Output of a DFT surrogate (not first-principles results)

Calculations on Fm-3m Cs2SnCl6(111) on C2/c Ta2O5(110) with ML-r2SCAN+rVV10 with HSE06 band edges yield a VBM of the film relative to the substrate of -1.3 eV.
Calculations on Pm-3m SrZrO3(110) on P63mc MgTe(11-20), fit 3 with ML-r2SCAN+rVV10 with HSE06 band edges yield a VBM of the film relative to the substrate of -2.2 eV.